Estimated by a model fitted to DFT

## baddeleyite-type HfO2, complex of the Ni interstitial and the P_Hf substitutional defect at nearest-neighbour separation
ML-predicted HSE06 results
binding energy associated with P_Hf(-3) + Ni_i(-1) → P_Hf–Ni_i(-4): 1.64 eV